Estimates, from a fitted model

For each compound: ML-estimated highest phonon frequency [wavenumbers]; ML-estimated room-temperature thermal conductivity [W/mK]; ML-estimated enthalpy of formation ΔH_f [eV atom⁻¹]
Zn9CdSiP8 = 435 2.5 -0.36
hexagonal La3WBr0.9Cl2.1O6 (space group P63/m) = 779 1.5 -3.11
Co2VClO4 = 877 3.0 -1.76
KTi2O4 = 749 2.7 -3.07
Rb2LiYF6 = 484 1.4 -3.65
VGaSO7 = 1308 2.9 -1.94
GdFe3(GaO3)4 = 730 4.4 -2.22
Sn0.85Ge0.15Se = 200 0.77 -0.42